Properties predicted by machine learning for materials that may not exist (not first-principles results)

Calculations on Ca3Hf3TaCuF25 (space group Imma) with ML-DFT-r2SCAN yield an electron effective mass m* of 23 m₀. With ML-DFT-r2SCAN, we obtain for YBi2InO6 (space group P2_1/c) an electron effective mass m* of 0.9 m₀.